Estimates, from a fitted model

Columns: ML-estimated band gap [electronvolts]; ML-estimated room-temperature thermal conductivity [W/m·K]; ML-estimated characteristic Debye temperature [K]
In1.56Ga0.44HgSe4: 1.53 0.98 178
Y3LuTe6: 0.77 1.10 198
BiV2YbSe8: 0.27 0.83 177
GdCsSe2: 3.07 1.41 195
BaZnGeS4: 3.55 1.39 254
Ti3Tb2K2O10: 3.32 2.02 510
K1.06Cs0.94ZnTe2: 2.87 0.68 141
KTaAg0.2Cu1.8Se4: 2.14 1.11 166
SrGeN2 (Pna21): 3.39 6.9 425
SmHSeO5: 4.86 1.63 356
CrCe2S4: 1.26 1.35 285
Pb0.09Cd0.91I2: 3.06 0.57 122
GaSb0.1N0.9: 1.86 23.6 549
Se2MoO7: 3.22 2.09 285
CoNi(MgN)4: 1.18 6.3 533
Sr2.67La0.33Sn0.36Sb2.64S8 (Pnma): 1.67 0.61 243